Estimated by a model fitted to DFT

When N on O's site next to Sc on Hf's site in monoclinic HfO2 (space group P21/c) is calculated with ML-estimated hybrid DFT (HSE06), the binding energy (positive if they attract) (N_O(+4) + Sc_Hf(-1) → N_O–Sc_Hf(+3)) is 1.47 eV.
We ran ML-estimated hybrid DFT (HSE06) on As_Si–In_Si in 4H-silicon carbide (space group P63mc) and found that its binding energy (positive if they attract) (between neutral defects) is 3.21 eV.
We ran estimated hybrid DFT (HSE06) on As on Si's site next to interstitial Fe in diamond cubic Si (space group Fd-3m) and found that its binding energy (positive if they attract) (Fermi level at mid-gap) is -0.17 eV.